Surrogate-model predictions

We ran surrogate r2SCAN+rVV10 on Pnma Ni2Si(100) on top of P-6m2 TaN(10-11) and found that its work of separation is 4.46 J/m².
When Fm-3m LaMg3(110) on top of Pm-3n Nb3Au(110) is calculated with surrogate r2SCAN+rVV10, the work of separation is 3.16 J/m².
When Immm LiC(101) on top of Pnma SrZnO2(001) is calculated with surrogate r2SCAN+rVV10, the work of separation is 1.18 J/m².
We ran surrogate r2SCAN+rVV10 on Pa-3 CuS2(110) on top of Pbam PbZrO3(100) (remark: this method failed a lab check: work of separation) and found that its work of separation is 0.53 J/m².
When Pm-3m TbMg(100) on top of Fm-3m LaS(100) is calculated with surrogate r2SCAN+rVV10, the work of separation is 1.31 J/m².
When F-43m GaP(100) on top of P-4m2 AlInP2(001) [zincblende (100)] is calculated with surrogate r2SCAN+rVV10, the work of separation is 2 J/m².
When Im-3m Nb(110) on Fdd2 PdF4(100) is calculated with surrogate r2SCAN+rVV10 (remark: this method failed a lab check: work of separation), the work of separation is 7.1 J/m².
When P63/mcm Y5Ge3(0001) on top of P63/mmc Sr(0001) is calculated with surrogate r2SCAN+rVV10, the work of separation is 1.36 J/m².